crystal; symmetry; theory; remark; result
Cd4B6O13 (110); No. 217; ML-r²SCAN; -; ionization energy 6.7 eV
amorphous Ta0.54Sr0.3Ti0.16O1.97; -; ML-r2SCAN+rVV10; a learned potential made the glass; elastic modulus 78 GPa
Li3F4Ti8N16; No. 160; ML-r²SCAN; -; ΔE_f -1.6 eV/atom
CaSc2Si2; No. 59; ML-r²SCAN; -; bulk modulus B 64 GPa